Estimates, from a fitted model

# ML-estimated band gap [electron volts]; ML-estimated Debye temperature [kelvin]; ML-estimated average volume per atom [Å³]
MgCoO$_{4}$Mn, 1.67, 578, 10.24
Sm$_{2}$Zn$_{2}$Ga$_{4}$S$_{11}$ (samarium zinc gallium sulfide), 2.95, 294, 21.2
GdHSe, 2.23, 309, 17.44
ordered GaSn$_{0.5}$Si$_{0.5}$S$_{3}$, 2.45, 250, 22.9
ZnAl2Se2.33Te1.67, 2.85, 246, 26.5
scandium bromide (ScBr$_{3}$), 3.95, 165, 30.5
Pr2Ge0.94Si0.06NiO6, 3.30, 473, 11.75
FeAg2GeS4, 1.91, 244, 21.2
AlScBaO$_{3}$F$_{2}$, 5.90, 441, 13.45
CuSb$_{0.43}$Bi$_{0.57}$S$_{2}$, 1.14, 241, 21.3
Ba2SmInTe4.8S0.2, 1.40, 171, 35.5
Cu$_{10}$Zn$_{2}$Al$_{4}$S$_{13}$ (copper zinc aluminum sulfide), 2.59, 331, 17.83
P2$_{1}$/m Ba$_{4}$TeN$_{4}$O, 1.28, 207, 23.6
BaTi$_{0.6}$Zr$_{0.4}$O$_{3}$ (barium titanium zirconium oxide), 3.21, 498, 13.59
AgSb$_{0.4}$Bi$_{0.6}$Te$_{2}$, 0.24, 164, 29.2
HfOsSe$_{4}$ (hafnium osmium selenide), 0.60, 191, 21.6